A fitted model's guesses for real and hypothetical materials (not calculations).

DyNi3N2 (space group C2/m), (11-3) surface
functional: ML-RPBE
adsorption energy of C by RPBE: 2.20 eV

tetragonal Ba₂In₃Ga₄Mg (space group P4̄m2, tetragonal)
functional: ML-r2SCAN
formation energy: -0.45 eV per atom

triclinic Be₉Cd₁₂Hg₃GeRh₂S₂₉ (space group P1̄, triclinic), (11̄0)-oriented surface
functional: ML-r²SCAN+rVV10
surface energy: 0.66 J/m²

SrV2F12 (space group P21)
functional: ML-r²SCAN+U and HSE06
static dielectric constant: 6.55

Sb₂Te₃(0001) (R3̄m)/MgAl₂Se₄(0001) (R3̄m) heterojunction
functional: ML-r²SCAN+rVV10 with HSE06 band edges
valence offset (film less substrate): 0.61 eV

CuPd(110) on top of V-ended V₃Si(111) (A15 structure)
functional: ML-r²SCAN+rVV10
remark: this method failed a lab check
work of separation: 4.04 J/m²

P63/mmc Ti2AlN(0001) on Cmc21 Y3GaO6(110)
functional: ML-r²SCAN+rVV10 with HSE06 band edges
remark: this method failed a lab check
electron barrier: 1.17 eV

AlN/Mg0.3125Cd0.0625Zn0.625O on AlN(0001)
functional: ML-HSE06+SOC
remark: this method failed a lab check
hole barrier from the first layer into the second: -0.61 eV

orthorhombic La₆YBiO₁₂ (space group Amm2, orthorhombic)
functional: ML-HSE06
predicted band gap: 3.88 eV

RhTe₂/InP(100)
functional: ML-r2SCAN
interface energy: 0.63 J/m²

Ac2S3O12 (space group Fddd)
functional: ML-HSE06
predicted band gap: 7.70 eV

Co₈₂Y₉Nb₉ glass
functional: ML-r2SCAN
remark: a learned potential made the glass
formation energy: 0.07 eV/atom